Values estimated by a neural network for possibly hypothetical materials (not first-principles results).

* SnCa2S4 (space group Cmmm, orthorhombic), for T = 300 K: ML-r2SCAN+rVV10 isotope-pure lattice thermal conductivity (LTC) 6.8 W/(m K)
* CrPbTeO6 (space group C2, monoclinic), for T = 300 K: ML-DFT (r2SCAN) isotope-pure lattice thermal conductivity (LTC) 3.6 W/(m K)
* RaSiO3 (space group P2/c, monoclinic), for T = 300 K: ML-DFT (r2SCAN) isotope-pure lattice thermal conductivity (LTC) 1.81 W/(m K)
* NiCu4Si2S7 (space group P1, triclinic), for T = 300 K: ML-DFT (r2SCAN) isotope-pure lattice thermal conductivity (LTC) 5.1 W/(m K)
* HfGaCo2O6 (space group R3, rhombohedral), for T = 300 K: ML-r2SCAN+U isotope-pure lattice thermal conductivity (LTC) 9.9 W/(m K)
* BiGa3In3Al9O24 (space group R-3, rhombohedral), for T = 300 K: ML-DFT (r2SCAN) isotope-pure lattice thermal conductivity (LTC) 6.8 W/(m K)
* CaMgO2 (calcium magnesium dioxide) (space group Ama2, orthorhombic): ML-DFT (r2SCAN) directionally averaged lattice thermal conductivity κ_l at 300 K for a monoisotopic composition (Peierls–Boltzmann equation, r2SCAN) 10.1 W/(m K)
* Sr2CuTeO6 (space group P21/c), at 300 K: ML-r2SCAN+U isotope-pure lattice thermal conductivity (LTC) 2.42 W/(m K)
* InMg2SbN4 (space group Pmn21, orthorhombic): ML-DFT (r2SCAN) directionally averaged lattice thermal conductivity κ_l at 300 K for a monoisotopic composition (Peierls–Boltzmann equation, r2SCAN) 51 W/(m K)
* KLuHg6Se2Te6 (space group R-3m), temperature: 300: ML-DFT (r2SCAN) directionally averaged lattice thermal conductivity κ_l at 300 K for a monoisotopic composition (Peierls–Boltzmann equation, r2SCAN) 0.34 W/(m K)
* TaCsS3 (space group Pbcm, orthorhombic), temperature: 300: ML-DFT (r2SCAN) directionally averaged lattice thermal conductivity κ_l at 300 K for a monoisotopic composition (Peierls–Boltzmann equation, r2SCAN) 0.85 W/(m K)
* Sc3InO6 (space group R-3), at 300 K: ML-DFT (r2SCAN) isotope-pure lattice thermal conductivity (LTC) 11.7 W/(m K)